Machine-learning estimates, not calculations

Formula, Method, Remark, Work of separation (WoS) [J/m²]
Fd-3m Bi2Ru2O7(111) on P-3m1 MgI2(0001), surrogate r2SCAN+rVV10, this method failed a lab check: work of separation, 0.36
Cu6Sn5(001) on a NbAs2(001) substrate, surrogate r2SCAN+rVV10, -, 2.19
HfB12(110) on a Cu(110) substrate, surrogate r2SCAN+rVV10, -, 4.29
Ti5Si4(001) on an YB2(10-11) substrate, surrogate r2SCAN+rVV10, -, 3.86
MoC(10-10) on a tetragonal BaTiO3(110) substrate, surrogate r2SCAN+rVV10, this method failed a lab check: work of separation, 1.77
Zn(0001) on a ScPdSb(100) substrate, surrogate r2SCAN+rVV10, this method failed a lab check: work of separation, 1.47
Ti8Se3(001) on a BeTe(110) substrate, surrogate r2SCAN+rVV10, this method failed a lab check: work of separation, 1.27
Fm-3m Ag(111) on P63mc CdSe(11-20), surrogate r2SCAN+rVV10, this method failed a lab check: work of separation, 0.83
Fm-3m Au(100) on I4mm Pb2ZrTiO6(100) [perovskite (110)], surrogate r2SCAN+rVV10, this method failed a lab check: work of separation, 0.94
P4/mmm PdHg(101) on Pnnm PtGe2(101), surrogate r2SCAN+rVV10, -, 2
Ag(111) on a Ba2ZnN2(001) substrate, surrogate r2SCAN+rVV10, this method failed a lab check: work of separation, 0.89
ScPdSb(100) on a c-BN(111)A substrate, surrogate r2SCAN+rVV10, -, 2.08
1T'-MoTe2(001) on a CaSO4(100) substrate, surrogate r2SCAN+rVV10, this method failed a lab check: work of separation, 0.24
Pnnm Pd2B(010) on Pmn21 Cu3AsS4(010), surrogate r2SCAN+rVV10, this method failed a lab check: work of separation, 1.37
P6/mmm LaGa2(10-11) on Fm-3m Fe3Si(100), surrogate r2SCAN+rVV10, -, 2.85
Cr5B3(001) on a Bi2Ir2O7(100) substrate, surrogate r2SCAN+rVV10, -, 4.14
LaRu2(100) on a PrH2(110) substrate, surrogate r2SCAN+rVV10, -, 2.43
hexagonal Co(0001) on a RuB2(001) substrate, surrogate r2SCAN+rVV10, -, 2.98
Au(100) on a CoPt(101) substrate, surrogate r2SCAN+rVV10, -, 2.89
Mo2GaC(0001) on a NiAl(111) substrate, surrogate r2SCAN+rVV10, -, 4.6
TiW(100) [bcc (100)] on a CdTe(110) substrate, surrogate r2SCAN+rVV10, this method failed a lab check: work of separation, 1.82
FeCo(110) on a Cr2AlC(0001) substrate, surrogate r2SCAN+rVV10, -, 5.64
Fm-3m NbN(100) on Im-3m Nb(111), surrogate r2SCAN+rVV10, -, 2.95
Fm-3m PaAs(100) on P42/mnm TiO2(100), surrogate r2SCAN+rVV10, this method failed a lab check: work of separation, 1.66